crystal; symmetry; method; Abbe value
Al₁₅Zn₈BO₃₂; R-3m; ML-r²SCAN shifted to the HSE06 gap; 68